Surrogate-model predictions

compound, space group, case, functional, migration barrier [eV]
3C-silicon carbide, -, "migration of the Zn interstitial, net charge 0", ML-predicted hybrid DFT (HSE06), 1.54
InGaAs2, P-4m2, "Hf migration by the interstitial mechanism, ordered zinc-blende, charge +4", surrogate hybrid DFT (HSE06), 1.75
hexagonal lanthanum oxide, -, "migration of the Br interstitial, singly positive", ML-hybrid DFT (HSE06), 1.17
ZrO2, P21/c, "As migration by the interstitial mechanism, monoclinic, charge +3", estimated DFT (r2SCAN), 3.02
zinc-blende indium phosphide, -, "migration of the Mn interstitial, triply positive", ML-estimated DFT (r2SCAN), 1.17
fluorite-type calcium fluoride, -, "migration of the vanadium interstitial, triply positive", ML-DFT (r2SCAN), 2.09
orthorhombic yttrium fluoride, -, "migration of the Cu interstitial, doubly positive", estimated DFT (r2SCAN), 1.47
bixbyite yttrium oxide, -, "migration of the Ti interstitial, singly positive", estimated DFT (r2SCAN), 1.9
zinc-blende cadmium telluride, -, "migration of the Sn interstitial, doubly positive", ML-DFT (r2SCAN), 0.85
wurtzite gallium nitride, -, "migration of the P interstitial, singly positive", ML-hybrid DFT (HSE06), 1.43
GeO2, P42/mnm, "Pt migration by the interstitial mechanism, rutile, charge 0", surrogate DFT (r2SCAN), 0.89
Ge, Fd-3m, "vanadium migration by the vacancy mechanism, diamond-cubic, on Ge's site, paired with a vacancy of Ge, charge +2", estimated DFT (r2SCAN), 1.4
ordered zinc-blende Si₀.₅Ge₀.₅, -, "migration of the vanadium interstitial, net charge 0", ML-estimated hybrid DFT (HSE06), 1.36
BN, F-43m, "Pt migration by the interstitial mechanism, zinc-blende, charge +2", ML-hybrid DFT (HSE06), 2.5
HfSiO4, I41/amd, "As migration by the interstitial mechanism, zircon-type, charge +5", estimated hybrid DFT (HSE06), 1.49
orthorhombic nickel monosilicide, -, diffusion of the Pt_{Si}-v_{Si} complex, surrogate DFT (r2SCAN), 1.94
zinc-blende ZnSe, -, "migration of the Ti interstitial, triply positive", ML-estimated hybrid DFT (HSE06), 1.47
WC-type tantalum nitride, -, diffusion of the P_{Ta}-v_{Ta} complex, ML-estimated DFT (r2SCAN), 3.94
fcc iridium, -, diffusion of the Pd_{Ir}-v_{Ir} complex, estimated DFT (r2SCAN), 2.48
SnO, P4/nmm, "Fe migration by the interstitial mechanism, tetragonal, charge +1", ML-predicted DFT (r2SCAN), 0.53
wurtzite beryllium oxide, -, "migration of the Ga interstitial, net charge 0", surrogate hybrid DFT (HSE06), 1.04
anatase titanium dioxide, -, "migration of the Fe interstitial, singly positive", estimated hybrid DFT (HSE06), 0.67
zinc-blende gallium antimonide, -, "migration of the Zr interstitial, net charge 0", ML-hybrid DFT (HSE06), 1.43
diamond-cubic carbon, -, "migration of the W interstitial, doubly positive", ML-hybrid DFT (HSE06), 3.55